Cu₃S₂F₂ (space group P2₁/c) by ML-DFT-r2SCAN -> λ × ρ0 124 ×10⁻¹⁶ Ω m²
YSc(PO₄)₂ (space group I4̄m2) by ML-r²SCAN with spin–orbit coupling -> magnitude of the conduction-band spin splitting 0 meV